Predictions of a model fitted to DFT (not simulated directly).

We ran ML-r²SCAN on amorphous Ni72W28 (remark: a learned potential made the glass) and found that its formation energy per atom is 0.1 eV per atom.